# Neural-network predictions for possibly hypothetical materials

Ti$_2$AlC/Ge(110) metal-semiconductor junction
functional: ML-r2SCAN with HSE06 band edges
remark: this method failed a lab check
p-type Schottky barrier height: 0.20 eV

Ta$_2$Se/Si(110) metal-semiconductor junction
functional: ML-r2SCAN with HSE06 band edges
remark: this method failed a lab check
p-type Schottky barrier height: 0.72 eV

AuCu/diamond(110) metal-semiconductor junction
functional: ML-r2SCAN with HSE06 band edges
remark: this method failed a lab check
p-type Schottky barrier height: 1.34 eV

IrGe/diamond(100) metal-semiconductor junction
functional: ML-r2SCAN with HSE06 band edges
remark: this method failed a lab check
p-type Schottky barrier height: 0.71 eV

TiC on 4H-SiC(0001)
functional: ML-r2SCAN with HSE06 band edges
remark: this method failed a lab check
p-type Schottky barrier height: 1.92 eV

Ni$_4$B$_3$/InP(110) metal-semiconductor junction
functional: ML-r2SCAN with HSE06 band edges
remark: this method failed a lab check
p-type Schottky barrier height: 1.05 eV

HfB$_2$/AlN(000$\bar{1}$) metal-semiconductor junction
functional: ML-r2SCAN with HSE06 band edges
remark: this method failed a lab check
p-type Schottky barrier height: 4.29 eV

NbSn$_2$/4H-SiC(000$\bar{1}$) metal-semiconductor junction
functional: ML-r2SCAN with HSE06 band edges
remark: this method failed a lab check
p-type Schottky barrier height: 1.18 eV

WRh$_3$/3C-SiC(110) metal-semiconductor junction
functional: ML-r2SCAN with HSE06 band edges
remark: this method failed a lab check
p-type Schottky barrier height: 1.46 eV

Pt2Sn3 on GaN(000-1)
functional: ML-r2SCAN with HSE06 band edges
remark: this method failed a lab check
p-type Schottky barrier height: 1.49 eV

Nb$_3$Sb/GaN(0001) metal-semiconductor junction
functional: ML-r2SCAN with HSE06 band edges
remark: this method failed a lab check
p-type Schottky barrier height: 2.54 eV

MoN/diamond(111) metal-semiconductor junction
functional: ML-r2SCAN with HSE06 band edges
remark: this method failed a lab check
p-type Schottky barrier height: 1.20 eV

TaS$_2$/SiGe(100) metal-semiconductor junction
functional: ML-r2SCAN with HSE06 band edges
remark: this method failed a lab check
p-type Schottky barrier height: 0.58 eV

LaZn on Ge(111)
functional: ML-r2SCAN with HSE06 band edges
remark: this method failed a lab check
p-type Schottky barrier height: 0.20 eV

PtAl2 on BeTe(001)
functional: ML-r2SCAN with HSE06 band edges
remark: this method failed a lab check
p-type Schottky barrier height: 0.62 eV

Gd$_3$Si$_5$/3C-SiC(110) metal-semiconductor junction
functional: ML-r2SCAN with HSE06 band edges
remark: this method failed a lab check; 4f levels left out
p-type Schottky barrier height: 1.62 eV